# ML estimates for materials that may not exist (not simulated directly)

Compound  Space group  Theory  Valence spin splitting coefficient α [eV Å]
LiBi2Sb3O11  Pn-3, #201  ML-r2SCAN with spin–orbit coupling  0.000
YCuSCl2  P-42m  ML-r2SCAN with spin–orbit coupling  0.056
NaErF4  P3  ML-r2SCAN with spin–orbit coupling  0.081
K6Li2P3H5  P-1  ML-r2SCAN with spin–orbit coupling  0.000
KAsC3F5  P21/c, #14  ML-r2SCAN with spin–orbit coupling  0.000
Mg5OS4  I4/mmm  ML-r2SCAN with spin–orbit coupling  0.000
BaSiSe3  Cmce  ML-r2SCAN with spin–orbit coupling  0.000
Ba4IrO6(O2)  P3121, #152  ML-r2SCAN with spin–orbit coupling  0.080
LiTm3Tl11InF24  P-1  ML-r2SCAN with spin–orbit coupling  0.000
Hg2PaNpO8  Cmmm  ML-r2SCAN with spin–orbit coupling  0.000
Fr2NaAl3F12  R-3m, #166  ML-r2SCAN with spin–orbit coupling  0.000
C14Mg10F6P2  P-1, #2  ML-r2SCAN with spin–orbit coupling  0.000
NaAgF4  P21/c, #14  ML-r2SCAN with spin–orbit coupling  0.000
Rb2LaInBr6  Fm-3m, #225  ML-r2SCAN with spin–orbit coupling  0.000
Y2GeMoO8  I-4, #82  ML-r2SCAN with spin–orbit coupling  0.119
Si4AuSN5  P-1  ML-r2SCAN with spin–orbit coupling  0.000
RbClO4  I41/amd  ML-r2SCAN with spin–orbit coupling  0.000
Bi2C2O4  P21/c  ML-r2SCAN with spin–orbit coupling  0.000
Ga2GeCl2  P1  ML-r2SCAN with spin–orbit coupling  0.182
C16H13FN2O6  P21, #4  ML-r2SCAN with spin–orbit coupling  0.019
C22H24N2O6  P-1, #2  ML-r2SCAN with spin–orbit coupling  0.000
YAsS3  C2/m, #12  ML-r2SCAN with spin–orbit coupling  0.000
RaSrNI  R-3m, #166  ML-r2SCAN with spin–orbit coupling  0.000
LuScO3  Cmcm  ML-r2SCAN with spin–orbit coupling  0.000
Cs4Bi2O5  Cm, #8  ML-r2SCAN with spin–orbit coupling  0.103
Y4(Te4O10)(SeO4)4  P-1, #2  ML-r2SCAN with spin–orbit coupling  0.000
K7O2IF2  I4/mmm, #139  ML-r2SCAN with spin–orbit coupling  0.000
C5H12CuClN2S  P-1  ML-r2SCAN with spin–orbit coupling  0.000
Sr2SeS  I41/amd, #141  ML-r2SCAN with spin–orbit coupling  0.000
RbMnSb  Pnma, #62  ML-r2SCAN with spin–orbit coupling  0.000
Ba7SrMgGa2F24  P-42m, #111  ML-r2SCAN with spin–orbit coupling  0.065
Ba2GeTe4  P21/c, #14  ML-r2SCAN with spin–orbit coupling  0.000